Estimates, from a fitted model

Each compound, then its ML-estimated band gap [eV]
SnS0.75O0.25 | 1.16
NbZrN3 | 1.55
Cs2Ge(PSe3)2 | 1.88
Bi1.7Sc0.3O3 | 2.96
CuInS4Ge | 2.22
RbNa2InS2 | 2.38
Cu2GePbO4 | 2.06
SrHoIO2 | 4.84